# Values estimated by a neural network for possibly hypothetical materials (not calculations)

We ran ML-HSE06 on vanadium at the aluminum position in orthorhombic Sr2Al2O5 (space group Ima2) (remark: further charges may be stable) and found that its trap level E_t − E_v (+/0) is 2.2 eV.
When Ti2Pd on AlP(001) is calculated with ML-r2SCAN, the interfacial energy γ is 0.3 J/m².